Calculated results with some random noise added

Crystal  Case  Method  Remark  Energy of the 0/-1 transition above the valence band top [eV]
baddeleyite-type HfO2  La on the Hf sublattice adjacent to Mg at a site normally held by Hf  approximate HSE06  the host may rearrange around La_Hf–Mg_Hf(0); the host may rearrange around La_Hf–Mg_Hf(-1)  0.71